Machine-learning estimates, not calculations

| compound | symmetry | case | functional | result |
|---|---|---|---|---|
| hexagonal lanthanum sesquioxide | - | oxygen-site nitrogen complexed with vanadium at an interstitial site | surrogate HSE06 | association energy (positive if bound) for (N(O)–vanadiumᵢ)²⁻ formed from N(O)⁻ + vanadiumᵢ⁻ 0.34 eV |
| anatase TiO2 | I41/amd | C on O's site next to Sb on Ti's site | ML-HSE06 | association energy (positive if bound) for (C(O)–Sb(Ti))²⁺ formed from C(O)⁺ + Sb(Ti)⁺ 0.27 eV |
| HfZrO4 | Pc | Na on Zr's site next to a vacancy of Zr, an ordered alloy | surrogate HSE06 | association energy (positive if bound) for Fermi energy at mid-gap -1.27 eV |
| 4H-carborundum | #186 | C(Si)–Liᵢ center | ML-predicted HSE06 | association energy (positive if bound) for (C(Si)–Liᵢ)⁺ formed from C(Si)⁰ + Liᵢ⁺ 0.56 eV |